Surrogate-model predictions

Interstitial I diffusion in GaSb (space group F-43m) (zinc-blende, charge -1) was studied in ML-predicted HSE06, where its migration barrier equals 1.07 eV.
Within estimated r2SCAN, Al(i) in the +1 charge state in ZrSiO4 (space group I41/amd) (zircon-type) is found to have an energy barrier for diffusion (excluding formation) of 1.3 eV.
Interstitial manganese diffusion in SnO (space group P4/nmm) (tetragonal, charge +2) was studied in surrogate r2SCAN, where its migration barrier equals 0.62 eV.
Within estimated HSE06, Cd interstitial, q = 0 in HfO2 (polar orthorhombic) is found to have a rate-limiting migration barrier of 1.13 eV.
Within ML-estimated r2SCAN, Ni on interstitial sites carrying total charge 0 in ZnO (wurtzite) is found to have a migration barrier of 0.76 eV.
Within ML-predicted r2SCAN, mobile interstitial C carrying total charge 0 in CdTe (zinc-blende) is found to have an activation energy for migration of 0.66 eV.
Within ML-predicted r2SCAN, the P interstitial with charge +1 in ZnTe (zinc-blende) is found to have a migration barrier of 0.54 eV.
Within ML-predicted r2SCAN, S(i) in charge state +1 in orthorhombic Si2N2O is found to have a migration energy of 0.83 eV.
Within ML-r2SCAN, Ge-site Sb with an adjacent Ge vacancy carrying total charge +1 in germanium is found to have a long-range migration barrier of 0.98 eV.
Interstitial Hf diffusion in Ga2O3 (space group C2/m) (β-phase, charge +2) was studied in ML-r2SCAN, where its migration barrier equals 1.42 eV.
The 0 state of C substituting Se and migrating via a Se vacancy in zinc-blende ZnSe was studied in estimated r2SCAN, where its diffusion barrier equals 1.99 eV.
Pd migration by the interstitial mechanism in In2O3 (space group Ia-3) (bixbyite, charge +4) was studied in ML-r2SCAN, where its migration energy equals 1.64 eV.